Neural-network predictions.

According to ML-DFT-r2SCAN, Sn<sub>10</sub>Pd<sub>24</sub>W<sub>16</sub>Se<sub>5</sub> (#70) has an interband ε2 (2 eV) of 23.4. At the ML-DFT-r2SCAN level, YZrAsO (P4/nmm) shows an interband ε2 (2 eV) of 4.09. According to ML-DFT-r2SCAN, LaGe<sub>2</sub>W<sub>2</sub> (#166) has an interband ε2 (2 eV) of 21.7. At the ML-DFT-r2SCAN level, Zr<sub>4</sub>RhCu<sub>3</sub> (#166) shows an interband ε2 (2 eV) of 13.0. At the ML-DFT-r2SCAN level, Ga4ZnGeO (Cmcm) shows an interband ε2 (2 eV) of 32.4. At the ML-DFT-r2SCAN level, Rh<sub>4</sub>Zn<sub>3</sub>Si (#6) shows an interband ε2 (2 eV) of 17.5. According to ML-DFT-r2SCAN, La<sub>4</sub>Pt<sub>3</sub>Y (#25) has an interband ε2 (2 eV) of 13.0. At the ML-DFT-r2SCAN level, Pt12CuAl3 (P4/mmm) shows an interband ε2 (2 eV) of 30.3.